ML-r2SCAN with HSE06 band edges gives N substituting for O (N_O) in Mg6Pd5O15 in #5 (remark: further charges may be stable) a transition level above valence band (0/-1) of 1.40 eV.
ML-r2SCAN+rVV10 gives Tl(0001) on top of scheelite-structured CaWO4(112) (remark: this method failed a lab check) a work of separation of 0.38 J/m².
ML-DFT (PBEsol) gives TaBe (130) in #63 a work function of 4.72 eV.
ML-r2SCAN meta-GGA gives amorphous Ti78Co18P4 (remark: a learned potential made the glass) a formation energy of -0.13 eV/atom.